Calculated results with some random noise added

approximate DFT-HSE06 gives a nearest-neighbor Si_Al–N_i pair in aluminium nitride (remark: the host may rearrange around Si_Al–N_i(-2)) a pair binding energy (positive means attraction) for EF at the CBM of 1.91 eV.
approximate DFT-HSE06 gives a nearest-neighbor Sc_Hf–H_i pair in ferroelectric orthorhombic hafnium dioxide a pair binding energy (positive means attraction) for neutral defects of 5.54 eV.
approximate DFT-HSE06 predicts that a nearest-neighbor Ga_As–Mg_Ga pair in gallium monoarsenide has a pair binding energy (positive means attraction) for EF at the CBM of -1.05 eV.
approximate DFT-HSE06 predicts that C on N's site next to C on N's site in h-BN (P63/mmc) has a pair binding energy (positive means attraction) for C_N¹⁻ + C_N¹⁻ → (C_N–C_N)²⁻ of -1.07 eV.
approximate DFT-HSE06 gives a nearest-neighbor C_O–Ca_Al pair in α-aluminium oxide (R-3c, no. 167) (remark: C_O–Ca_Al(+5) may not be converged; C_O(+6) may not be converged) a pair binding energy (positive means attraction) for C_O⁶⁺ + Ca_Al¹⁻ → (C_O–Ca_Al)⁵⁺ of 5.06 eV.
approximate DFT-HSE06 gives a nearest-neighbor N_Te–N_Te pair in zinc telluride (remark: the host may rearrange around N_Te–N_Te(+2)) a pair binding energy (positive means attraction) for EF at the VBM of 2.42 eV.
approximate DFT-HSE06 predicts that a nearest-neighbor V_Si–H_i pair in elemental silicon has a pair binding energy (positive means attraction) for V_Si⁰ + H_i¹⁻ → (V_Si–H_i)¹⁻ of 2.84 eV.
approximate DFT-HSE06 gives S on Ge's site next to Sn on Ge's site in diamond-cubic Ge (Fd-3m) a pair binding energy (positive means attraction) for neutral defects of -0.09 eV.
approximate DFT-HSE06 predicts that a nearest-neighbor Ge_Ga–S_O pair in monoclinic gallia has a pair binding energy (positive means attraction) for Ge_Ga¹⁺ + S_O⁰ → (Ge_Ga–S_O)¹⁺ of -0.05 eV.
approximate DFT-HSE06 predicts that a nearest-neighbor As_Si–F_i pair in 4H-carborundum has a pair binding energy (positive means attraction) for EF at the CBM of 0.58 eV.
approximate DFT-HSE06 gives a nearest-neighbor Ge_C–N_C pair in cubic diamond (carbon) a pair binding energy (positive means attraction) for Ge_C⁰ + N_C¹⁺ → (Ge_C–N_C)¹⁺ of 0.75 eV.
approximate DFT-HSE06 predicts that Al on Ga's site next to Mg on Zn's site in InGaZnO4 (P2/m) (an ordered alloy) has a pair binding energy (positive means attraction) for Al_Ga⁰ + Mg_Zn⁰ → (Al_Ga–Mg_Zn)⁰ of -0.02 eV.
approximate DFT-HSE06 gives a nearest-neighbor O_P–V_Ga pair in gallium monophosphide (remark: v_Ga can rearrange into a lower defect) a pair binding energy (positive means attraction) for O_P¹⁺ + V_Ga²⁻ → (O_P–V_Ga)¹⁻ of 2.08 eV.
approximate DFT-HSE06 predicts that a nearest-neighbor Ag_Zn–V_Zn pair in zinc monoxide has a pair binding energy (positive means attraction) for EF at the VBM of 0.02 eV.
approximate DFT-HSE06 predicts that Al on Zr's site next to Ga on Zr's site in monoclinic ZrO2 (P21/c) has a pair binding energy (positive means attraction) for Al_Zr⁰ + Ga_Zr⁰ → (Al_Zr–Ga_Zr)⁰ of 1.37 eV.
approximate DFT-HSE06 gives a nearest-neighbor N_S–Nb_Mo pair in molybdenite (molybdenum(IV) sulfide) (P63/mmc, no. 194) a pair binding energy (positive means attraction) for N_S¹⁻ + Nb_Mo¹⁻ → (N_S–Nb_Mo)²⁻ of -0.31 eV.